Learned estimates of DFT results for known or invented materials:

Calculations on MnTi3N4 (No. 221) with ML-DFT (r2SCAN) yield a mean linear thermal expansion at 300 K of 8.0 ppm/K.